Machine-learning estimates, not calculations

AgMg(110) on HfO2(001) (baddeleyite structure) / ML-predicted r2SCAN+rVV10 (remark: this method failed a lab check: a work of adhesion's change between two substrates) / work of separation: 1.2 J/m²